Properties predicted by machine learning for known or invented materials

| Formula | Symmetry | Theory | Lightness (L*) |
|---|---|---|---|
| BaNiRhZn | R3m | ML-r2SCAN | 76.2 |
| Ag₂Ir₂Nb₄Ni₁₁Zr₉ | P6₃/mmc | ML-r2SCAN | 80.4 |
| BaRuH2Ga | P4/mmm | ML-r2SCAN | 64.4 |
| CoGa6Zn | P4/mmm | ML-r2SCAN | 86.1 |
| BInBi2 | I-42d | ML-r²SCAN+rVV10 | 76.1 |
| BaSb₃Y₂ | P4/mmm | ML-r2SCAN | 62.6 |
| AuNiP₄Pt₃Y₄ | F4̄3m | ML-r2SCAN | 70.4 |
| As₈Ca₂Fe₉Ni₃ | I4/mmm | ML-r2SCAN | 75.2 |
| Al₅Cr₂GaMg₂O | F4̄3m | ML-r2SCAN | 80.3 |
| La₄NiS₃ | P2/c | ML-r2SCAN | 59.4 |
| MgRhZn₄ | F4̄3m | ML-r2SCAN | 77.5 |
| MgPt₄Rh₄Zn₃Zr₄ | P4mm | ML-r2SCAN | 74.1 |
| MgPd6Zn | Fm-3m | ML-r2SCAN | 82.9 |
| Ga₅La₄Pd₂ | P2/m | ML-r2SCAN | 79.7 |
| N₄PuY₃ | Pm3̄m | ML-r2SCAN | 53.3 |
| CoIrNi₄S₁₂ | P6₃mc | ML-r2SCAN | 72.6 |